# A fitted model's guesses

compound & method & valence offset (film less substrate) [eV] \\
\hline
film of rhombohedral LaAlO$_3$(10$\bar{1}$4) on hexagonal BAs(0001) & ML-r²SCAN+rVV10 with HSE06 band edges & -2.77 \\
film of BaB$_2$Se$_6$(001) on InP(110) & ML-r²SCAN+rVV10 with HSE06 band edges & -0.55 \\